ML-r²SCAN gives orthorhombic strontium tantalum boride Sr3Ta8B6(0 0 1) (No. 69) a work function of 2.9 eV. ML-r²SCAN on a learned potential's paths predicts that W vacancy (V_W) diffusion in trigonal aluminum tungsten oxide Al5WO9 (No. 147) (ion charge: 2, path: the easiest) has a diffusion barrier of 3.0 eV. an ML model of a learned potential gives amorphous Te82Y18 oxide a mass per unit volume of 4.7 g/cm3. ML-r²SCAN gives YGaAl2O6 (C2/c) a bulk modulus K of 152 GPa. ML-r²SCAN+rVV10 with HSE06 band edges predicts that the interface between Cu(111) and LaGaO3(010) (orthorhombic perovskite type) has a Φ_Bn of 2.9 eV. ML-r²SCAN with HSE06 band edges predicts that a Ge atom occupying an As lattice site in orthorhombic calcium gallium arsenide Ca5Ga2As6 (No. 55) (in the growth that favours it most) (remark: further charges may be stable) has a defect formation enthalpy with the Fermi energy at midgap of 0.5 eV. ML-r²SCAN predicts that the Ni3Sn4/F-terminated diamond(110) contact has an interface energy of -3.9 J/m². ML-r²SCAN predicts that orthorhombic platinum tin oxide PtSnO4 (No. 31) has a CBM effective mass of 0.6 m₀. ML-r²SCAN gives a-ZrO2 covered by crystalline Nb3Mo (remark: a learned potential made the glass; this method failed a lab check) an effective work function of the metal on the dielectric of 3.7 eV. ML-HSE predicts that orthorhombic lithium cobalt fluoride Li2CoF4 (No. 66) has a predicted bandgap energy of 5.1 eV. ML-r²SCAN+rVV10 gives monoclinic potassium lanthanum cerium selenide K3LaCe2Se6 (No. 12) a m_h* of 48 m₀. ML-r²SCAN+rVV10 predicts that the (001) surface of SnSiS3 (C2/m) has an ionization energy of 5.8 eV. ML-r²SCAN+rVV10 predicts that the (100) surface of Pa4H3O4F9 (Fdd2) (from the bulk band edges) has an ionization energy of 5.9 eV. ML-r²SCAN predicts that rhombohedral copper beryllium indium oxide CuBe3InO5(01-18) (No. 160) has a γ_surf of 1.2 J/m². ML-r²SCAN predicts that Zn3Al2Se6 (R3) has an ion-clamped dielectric constant of 5.8. ML-r²SCAN predicts that Na7Ca2Pd (P4/mmm) has a predicted bandgap energy of 0.0 eV. ML-r²SCAN+rVV10 gives I-42d CuInSe2(110) on Ia-3 In2O3(110) (remark: this method failed a lab check) a work of separation per unit area of 1.2 J/m². ML-r²SCAN+rVV10 predicts that Hf3SiS8 (C2/m) has a directionally averaged lattice thermal conductivity κ_l at room temperature for a monoisotopic composition (Peierls–Boltzmann equation, r2SCAN) of 6 W m-1 K-1. ML-PBEsol+U gives rhombohedral calcium gadolinium fluoride Ca5GdF12 (No. 155) an ion-clamped dielectric constant of 2.6. ML-r²SCAN predicts that the (110) surface of Sc3O5 (C2/c) (from the bulk band edges) has an ionization energy of 6.3 eV. ML-HSE06+SOC predicts that the AlSb/AlAs0.125Sb0.875 interface on GaSb(001) (remark: this method failed a lab check) has a conduction band offset of AlAs0.125Sb0.875 with respect to AlSb of 0.0 eV. ML-HSE predicts that monoclinic cerium hafnium manganese nitride CeHf2Mn2N5 (No. 12) has a predicted bandgap energy of 0.0 eV. ML-r²SCAN gives Ti alloyed with Ni (T = 650 K) a GB segregation free energy of -0.6 eV. ML-r²SCAN predicts that orthorhombic cesium lithium cerium oxide CsLiCeO3 (No. 63) has a predicted bandgap energy of 2.5 eV. ML-r²SCAN+rVV10 gives the F-43m LiZnP(110)/Fm-3m NaI(100) interface, fit 3 (remark: this method failed a lab check) a work of separation per unit area of 0.3 J/m². ML-r²SCAN predicts that tetragonal intermetallic IrPd2Pb6 (No. 140) has a heat of formation of -0.1 eV/atom. ML-r²SCAN, quasi-harmonic to first order predicts that hexagonal ordered Ba0.125Sr0.875BeSi0.125Ge0.875 (No. 194) has a mean linear thermal expansion coefficient at room temperature from r2SCAN of 13 ×10⁻⁶ K⁻¹. ML-r²SCAN+rVV10 predicts that monoclinic Ba5Ti4Ge(BO3)10 (No. 15) has a shear elastic modulus of 49 GPa. ML-r²SCAN+rVV10 predicts that AgInGeS4 (C2221) has a CBM effective mass of 0.26 m₀. ML-r²SCAN+rVV10 gives non-crystalline GaOxNy (N/(N+O) = 0.35) (remark: a learned potential made the glass) an elastic modulus (E) of 130 GPa. ML-r²SCAN+rVV10 gives Y(0001) on W2C(101) (ζ-Fe2N structure) (remark: this method failed a lab check) an interface separation energy of 3.8 J/m². ML-HSE gives Mo on V's site in V2Pd3Se8 (Pbam) (remark: further charges may be stable) a transition level ε(0/+1) measured from the VBM of 0.8 eV.